crystal & space group & method & plasma frequency ωp [eV] \\
\hline
monoclinic IrAu2Zn6 & #12 & ML-r2SCAN & 5.81 \\